Surrogate-model predictions

| Compound | Functional | Work of separation W_sep [J/m²] |
|---|---|---|
| Cmcm BaZnOS(010) on F-43m CdS(100) | surrogate r2SCAN+rVV10 | 0.91 |
| CaTi2O4 (021) with a NiAl (110) overlayer | surrogate r2SCAN+rVV10 | 2.58 |